Surrogate-model predictions for possibly hypothetical materials (not first-principles results)

At the ML-r2SCAN level, scandium(III) sulfide (Sc2S3) in P-31c (calculated at 300 K) shows a lattice thermal conductivity without isotope scattering of 5.1 W/(m K).